{"compound": "Rh5Zr2Ge", "space_group": "Pbam", "method": "ML-r²SCAN", "reflectance at a wavelength of 450 nm [%]": 55.8}
{"compound": "SrYGe", "space_group": "I4/mmm", "method": "ML-r²SCAN", "reflectance at a wavelength of 450 nm [%]": 41.4}
{"compound": "Pt9Mn7", "space_group": "I4/mmm", "method": "ML-r²SCAN", "reflectance at a wavelength of 450 nm [%]": 62.7}
{"compound": "Ni2Pd9Ag", "space_group": "P4/mmm", "method": "ML-r²SCAN", "reflectance at a wavelength of 450 nm [%]": 64.0}
{"compound": "SnNi2La4Ge4", "space_group": "P-4m2", "method": "ML-r²SCAN", "reflectance at a wavelength of 450 nm [%]": 45.7}
{"compound": "SnPt2In2", "space_group": "P4/mbm", "method": "ML-r²SCAN", "reflectance at a wavelength of 450 nm [%]": 62.4}
{"compound": "Ga4RhIr3Sr2", "space_group": "P-4m2", "method": "ML-r²SCAN", "reflectance at a wavelength of 450 nm [%]": 56.1}
{"compound": "GaW2Ge3", "space_group": "P4mm", "method": "ML-r²SCAN", "reflectance at a wavelength of 450 nm [%]": 49.1}